Machine-learning estimates, not calculations

crystal & symmetry & system & functional & result \\
\hline
silicon & - & +1 state of Sn(i) & surrogate r2SCAN & kinetic barrier to long-range diffusion 1.13 eV \\
Al2O3 & - & W on interstitial sites carrying total charge +1, θ-phase & ML-predicted r2SCAN & migration energy 0.81 eV \\
AlAs & F-43m & Br migration by the interstitial mechanism, zinc-blende, charge -1 & ML-estimated r2SCAN & activation energy for migration 1.1 eV \\
SiC & P63mc & P migration by the interstitial mechanism, 4H, charge +5 & estimated r2SCAN & migration enthalpy 2.83 eV \\
tetragonal ZrO2 & - & interstitial Ti atom carrying total charge +1 & ML-estimated HSE06 & migration barrier 1.91 eV \\